The following values are all machine-learning estimates of the named functional's results, rather than calculations or measurements. Some random noise has been added.

When the Ga-Ga pair (Ga(Ge)–Ga(Ge)) in Ge is treated with ML-HSE, the E_bind (neutral pair from neutral constituents, energy released on pairing) is 0.2 eV.
The ML-HSE number for the E<sub>bind</sub> (neutral pair from neutral constituents, positive if bound) of the Mn<sub>i</sub>–Sr<sub>Si</sub> pair in elemental silicon-I is 2.32 eV.
Here the pair binding energy (neutral defects, energy released on pairing) for a complex of a C substitutional and an Au interstitial (C_Ge–Au_i) in Ge is given by ML-HSE as about 0.9 eV.
For the interstitial trapping energy of a single Mo interstitial attached to the vacancy-dopant cluster AlV in diamond cubic Si (Fd-3m) (remark: all defects neutral), ML-HSE yields about 2.25 eV.
The entry for an Au interstitial defect adjacent to substitutional Al on the Ge site in zinc blende SiGe (F-43m, compositionally ordered alloy) records the ML-HSE binding energy (positive if they attract) (between neutral defects) as 0.61 eV.
The ML-HSE number for the association energy (neutral pair from neutral constituents, positive if bound) of a defect pair of a substitutional Te dopant and Cu at an interstitial site in α-Ge is 0.4 eV.
